# Predictions of a model fitted to DFT for known or invented materials

crystal	symmetry	method	hole eff. mass [m_0]
cesium barium tantalum sulfide (CsBaTaS4)	#11	ML-r2SCAN+rVV10	1.60
rubidium gallium selenide (Rb9GaSe6)	#198	ML-DFT-r2SCAN	16.9